{"compound": "GaGeTeAuS3", "space_group": "I4/mmm, No. 139", "method": "ML-r²SCAN", "mean lattice thermal conductivity with one isotope of each element at 300 K by the Boltzmann equation in r2SCAN [W/(m K)]": 0.86}
{"compound": "film of CoB(001) (Pnma) on SrSnO3(010) (Pnma)", "method": "ML-r2SCAN+rVV10 with HSE06 band edges", "remark": "this method failed a lab check", "electron barrier [eV]": 0.69}
{"compound": "La2O2S(0001) (P-3m1) on top of TeO2(110) (P4_12_12)", "method": "ML-r2SCAN+rVV10", "remark": "this method failed a lab check", "work of separation [J/m²]": 0.72}
{"compound": "K(110) on LiTaO3(11−20)", "method": "ML-r2SCAN+rVV10 with HSE06 band edges", "electron barrier [eV]": 0.32}
{"compound": "(10-11) SrPt6Bi4 surface", "space_group": "P-3m1, No. 164", "method": "ML-r²SCAN", "surface energy [J/m2]": 0.61}
{"compound": "(10-10) Ru6Ga surface", "space_group": "R-3m, No. 166", "method": "ML-r²SCAN", "surface energy [J/m2]": 2.49}
{"compound": "GaGeTe(0001) (R-3m) on LaSeF(10-12) (P6_3/mmc), lattice match 2", "method": "ML-r2SCAN+rVV10 with HSE06 band edges", "valence offset (film less substrate) [eV]": 0.55}
{"compound": "KTa0.5Nb0.5O3/SrZr0.5Sn0.5O3 on SrSnO3(001)", "method": "an ML model of a dielectric-dependent hybrid + spin-orbit coupling", "remark": "this method failed a lab check", "hole barrier from the first layer into the second [eV]": 0.70}